# ML estimates for possibly hypothetical materials

Task: estimate the ML-DFT (r2SCAN) result for C2La9Sn3 [Fdd2, no. 43].
Answer: shear modulus 24.4 GPa

Q: What does ML-r2SCAN+rVV10 give for Ge8O54ScSn2V13 [P4nc, no. 104]?
A: The shear modulus is 56 GPa.

Q: What does ML-DFT (r2SCAN) give for Ti2CuAs3 [Pm-3]?
A: The shear modulus is 59 GPa.

Task: estimate the ML-DFT (r2SCAN) result for Ti3Mn8Al [P3m1].
Answer: shear modulus 82 GPa